Approximate values: calculated results with some random noise added.

The approximate r²SCAN+rVV10 with HSE06 band edges conduction band step from Zr3GeO8 to Bi4Ge3O12 for the Bi4Ge3O12(100)/Zr3GeO8(001) heterointerface is about -0.7 eV.
The short answer is that the approximate r²SCAN+rVV10 with HSE06 band edges conduction band step from MoS2 to BaO2 for the BaO2(001)/rhombohedral MoS2(0001) heterointerface is 2.64 eV.
Here the conduction band step from Te to BeS for the BeS(110)/Te(10-10) heterointerface is given by approximate r²SCAN+rVV10 with HSE06 band edges as 2.25 eV.
Method: approximate r²SCAN+rVV10 with HSE06 band edges; property: conduction band step from TaON to ZrO2; structure: the monoclinic ZrO2(11-1)/TaON(11-1) heterointerface; value: about 1.00 eV.
The approximate r²SCAN+rVV10 with HSE06 band edges functional places the conduction band step from Si3Ge to Cu2ZnSnS4 for the Cu2ZnSnS4(100)/Si3Ge(110) [diamond structure (100)] heterointerface at about 0.4 eV.
The approximate r²SCAN+rVV10 with HSE06 band edges value of the conduction band step from InGaO3 to CaSe for the CaSe(100)/InGaO3(11-20) heterointerface is about 1.16 eV.
Q: What is the approximate r²SCAN+rVV10 with HSE06 band edges conduction band step from HfO2 to CdSe for the cubic CdSe(110)/cubic HfO2(110) heterointerface? A: -2.26 eV.
The value we adopt for the approximate r²SCAN+rVV10 with HSE06 band edges conduction band step from LuNbO4 to CdCN2 of the CdCN2(11-20)/LuNbO4(110) heterointerface is -0.5 eV.
Density functional theory with approximate r²SCAN+rVV10 with HSE06 band edges puts the conduction band step from SrBi2O4 to Ba2CaWO6 for the Ba2CaWO6(112)/SrBi2O4(100) heterointerface at 0.4 eV.
For the conduction band step from LiCoO2 to CaNb2O4 for the CaNb2O4(010)/LiCoO2(0001) heterointerface, the approximate r²SCAN+rVV10 with HSE06 band edges value is about 1.0 eV.
